Rough figures, taken from calculations and perturbed at random

{"compound": "monoclinic HfO2", "space_group": "P21/c", "system": "Sc at a site normally held by Hf and N substituting for O on neighbouring sites", "method": "approximate HSE06", "remark": "N_O–Sc_Hf(+3) has rearranged away from the named sites", "transition level above valence band (+3/+2) [eV]": 1.61}
{"compound": "4H-SiC", "system": "one S atom in place of a host C atom adjacent to the Ge-on-Si substitution", "method": "approximate HSE06", "ε(+2/+1) referenced to the valence band edge [eV]": 3.36}